Machine-learning estimates (not simulated directly)

[ML-r²SCAN] Ti4MoPd (space group P4/mmm): estimated bandgap = 0.0 eV
[ML-r²SCAN] Ti3Nb6V3Si4 (space group #155): plasma frequency = 2.7 eV